# Approximate values from a learned model

Compound	Space group	Functional	Electrical resistivity at 300 K [uOhm cm]
Hf4RhPd3	Pm	ML-DFT (PBEsol)	56
CaLa6Sc	P4/mmm	ML-r2SCAN meta-GGA	131
intermetallic Ca₃Tb₂YGa₁₈	#164	ML-r2SCAN meta-GGA	31.7
SrAl5Sn3	Cmcm	ML-r2SCAN meta-GGA	35.9
intermetallic Ca₂MgCuNi	#164	ML-r2SCAN meta-GGA	12.4
intermetallic PdGa₄	#139	ML-r2SCAN meta-GGA	16.8
intermetallic RuPt₃	#123	ML-r2SCAN meta-GGA	12.7
intermetallic Zr₄FeGa	#115	ML-r2SCAN meta-GGA	136
CaPt₂Sb (calcium platinum antimonide)	#225	ML-r2SCAN meta-GGA	81
Hf2SnO	P63/mmc	ML-PBEsol + spin-orbit coupling	28.0
Sc₆ZnTe₂ (scandium zinc telluride)	#189	ML-PBEsol + spin-orbit coupling	97
intermetallic CaAuAl₄	#216	ML-r2SCAN meta-GGA	18.7
AlSc6C4	I4/mmm	ML-r2SCAN meta-GGA	45.2
Zn2In9	Pc	ML-DFT (PBEsol)	19.3
Mg₃Al₄InRuPt₂	#189	ML-r2SCAN meta-GGA	18.1
ZrBa3	R-3m	ML-r2SCAN meta-GGA	111
Sr2Y3P4Ir12	Fd-3m	ML-r2SCAN meta-GGA	96
MnCoGe₂ (manganese cobalt germanide)	#4	ML-r2SCAN meta-GGA	73
NbNi6Al	Fm-3m	ML-r2SCAN meta-GGA	24.9
intermetallic Mo₃Ni	#223	ML-r2SCAN meta-GGA	42.3
CaLa₂CBi	#123	ML-r2SCAN meta-GGA	60
TeSn7	P-43m	ML-r2SCAN meta-GGA	53
Sc2GaS	R-3m	ML-r2SCAN meta-GGA	32.6
La₃Zn₂Ga₂Ge₆Ru₃	#5	ML-r2SCAN meta-GGA	81